Estimates, from a fitted model

# ML-estimated high-frequency dielectric constant; ML-estimated volume per atom [Å³]
Al2 Ba1 In2 Se7, 5.7, 28
TbSmO3, 4.15, 14.5
K3Tl0.9Ag0.1Pb3Se8, 7.5, 30
Li3TaBr8, 3.62, 26
Ge3 Mn2 Sb2 Te11, 23.8, 29
Be2 Eu1 P2, 9.6, 17.0
As7 Cd3 Re1, 15.3, 22
Ni2C2S3, 8.1, 15.0
Al0.1Ga0.9N, 4.97, 11.4
Nd1 O4 Sb1, 3.91, 13.5
KLi(NH2)2, 2.55, 10.6
Ni1 O6 Si1 Sm2, 3.97, 11.1
Er1 Nb1 O4, 4.57, 12.2
Eu2 F9 Sm1, 2.44, 13.3
Bi0.09Y0.91VO4, 4.06, 13.5
O3 Tl1, 5.2, 13.4